Surrogate-model predictions

Within ML-r2SCAN+rVV10, the Al(111)/LaAlO3(10−10) interface (remark: this method failed a lab check: a work of adhesion's change between two substrates) is found to have a reversible work per unit area to separate the interface into two free surfaces of 1.05 J m-2. Within ML-r2SCAN+rVV10, the Hf(0001)/diamond-type C(110) interface (remark: this method failed its lab check) is found to have a reversible work per unit area to separate the interface into two free surfaces of 5.8 J m-2. Within ML-r2SCAN+rVV10, the Hf2S(0001)/W2C(010) interface is found to have a work per unit area to separate the interface into two free surfaces of 5.21 J m-2. Within ML-r2SCAN+rVV10, the Al(100)/SnO2(110) interface (remark: this method failed a lab check: work of separation) is found to have a work per unit area to separate the interface into two free surfaces of 2.01 J m-2. Within ML-r2SCAN+rVV10, the FeSi(100)/LuNiSb(100) interface is found to have a work per unit area to separate the interface into two free surfaces of 3.46 J m-2. the ScAlN2(010) [wurtzite (10-10)]/monoclinic HfZrO4(001) [ferroelectric hafnia (100)] interface was studied in ML-r2SCAN+rVV10, where its work per unit area to separate the interface into two free surfaces equals 2.13 J m-2. the Hf5Ge3(10-10)/Cs2O(10-14) interface was studied in ML-r2SCAN+rVV10 (remark: this method failed a lab check: work of separation), where its work per unit area to separate the interface into two free surfaces equals 1.91 J m-2. Within ML-r2SCAN+rVV10, the Ni(111)/LaSb(100) interface is found to have a work per unit area to separate the interface into two free surfaces of 2.36 J m-2. Fm-3m TbAs(100) on Fm-3m RbF(100) was studied in ML-r2SCAN+rVV10 (remark: this method failed a lab check: work of separation), where its work per unit area to separate the interface into two free surfaces equals 0.57 J m-2. Pt(001) on HfSi(210) (FeB structure) was studied in ML-r2SCAN+rVV10 (remark: this method has passed no lab check, and failed one on pairs that react), where its reversible work per unit area to separate the interface into two free surfaces equals 4.86 J m-2. P4/mmm CoPt(100) on I4/mmm TaNi2(001) was studied in ML-r2SCAN+rVV10, where its work per unit area to separate the interface into two free surfaces equals 4.43 J m-2. the Cu(110)/SrAl4O7(110) interface was studied in ML-r2SCAN+rVV10 (remark: this method failed a lab check: work of separation), where its work per unit area to separate the interface into two free surfaces equals 1.45 J m-2. Within ML-r2SCAN+rVV10, the Ni3C(01-12)/AlB2(0001) interface is found to have a work per unit area to separate the interface into two free surfaces of 4.61 J m-2. Im-3m W(100) on I4/mcm KN3(001) was studied in ML-r2SCAN+rVV10 (remark: this method failed a lab check: work of separation), where its work per unit area to separate the interface into two free surfaces equals 2.07 J m-2. Within ML-r2SCAN+rVV10, I4/mmm Ca4Sb2O(001) on P4/nmm BaHfN2(001) is found to have a work per unit area to separate the interface into two free surfaces of 0.49 J m-2. the Ni2Si(001)/SiO2(001) [P41212] interface was studied in ML-r2SCAN+rVV10 (remark: this method failed a lab check: work of separation), where its work per unit area to separate the interface into two free surfaces equals 1.96 J m-2. Within ML-r2SCAN+rVV10, the La4Ti3O12(0001)/AlInN2(010) [wurtzite (10-10)] interface is found to have a work per unit area to separate the interface into two free surfaces of 1.3 J m-2. the YMg(100)/TiGa3(101) interface was studied in ML-r2SCAN+rVV10, where its work per unit area to separate the interface into two free surfaces equals 2.81 J m-2. Within ML-r2SCAN+rVV10, Cmcm TaB(010) on R-3m Ba3Nb2O8(01-12) (remark: this method failed a lab check: work of separation) is found to have a work per unit area to separate the interface into two free surfaces of 1.78 J m-2. Within ML-r2SCAN+rVV10, the Co2Si(001)/W5Si3(110) interface is found to have a work per unit area to separate the interface into two free surfaces of 4.38 J m-2. the Nb3S4(10-10)/TiH2(101) interface was studied in ML-r2SCAN+rVV10, where its work per unit area to separate the interface into two free surfaces equals 1.42 J m-2. Within ML-r2SCAN+rVV10, the ZrTe2(0001)/Pd(100) interface is found to have a work per unit area to separate the interface into two free surfaces of 1.64 J m-2. Within ML-r2SCAN+rVV10, the Co2AlSi2(11-20)/CuAu(101) interface is found to have a work per unit area to separate the interface into two free surfaces of 2.72 J m-2. the CoSn(0001)/NdCd(100) interface was studied in ML-r2SCAN+rVV10, where its work per unit area to separate the interface into two free surfaces equals 3.53 J m-2. Within ML-r2SCAN+rVV10, the AlAs(110)/LiBr(110) interface is found to have a work per unit area to separate the interface into two free surfaces of 0.77 J m-2. the V2GaC(0001)/cubic ZnS(111)B interface was studied in ML-r2SCAN+rVV10 (remark: this method failed a lab check: work of separation), where its work per unit area to separate the interface into two free surfaces equals 3 J m-2. the Cu(111)/Ti8Se3(20-1) interface was studied in ML-r2SCAN+rVV10, where its work per unit area to separate the interface into two free surfaces equals 3.56 J m-2. Within ML-r2SCAN+rVV10, the Co2FeAl(100)/MgRh2O4(100) interface (remark: this method failed a lab check: work of separation) is found to have a work per unit area to separate the interface into two free surfaces of 3.56 J m-2. Within ML-r2SCAN+rVV10, the ZrGe(110)/cubic PbTiO3(100) interface (remark: this method failed a lab check: work of separation) is found to have a work per unit area to separate the interface into two free surfaces of 1.61 J m-2. Within ML-r2SCAN+rVV10, the Ti2O(0001)/CrGeTe3(0001) interface (remark: this method failed a lab check: work of separation) is found to have a work per unit area to separate the interface into two free surfaces of 2.2 J m-2. the Ti2GaC(0001)/Mg4Ta2O9(0001) interface was studied in ML-r2SCAN+rVV10 (remark: this method failed a lab check: work of separation), where its work per unit area to separate the interface into two free surfaces equals 2.49 J m-2. Within ML-r2SCAN+rVV10, the AuSn4(010)/CaTe(100) interface (remark: this method failed a lab check: work of separation) is found to have a work per unit area to separate the interface into two free surfaces of 0.6 J m-2.